Estimates for ideal, clean interfaces

At the surrogate r²SCAN+rVV10 level, Bi(0001) on GaN(11−20) (wurtzite structure) (remark: this method failed its lab check) shows a reversible work per unit area to separate the interface into two free surfaces of 0.6 J/m².
At the surrogate r²SCAN+rVV10 level, PrCd (100) [Pm-3m] grown on Ir2P (100) [Fm-3m] shows a work per unit area to separate the interface into two free surfaces of 4.7 J/m².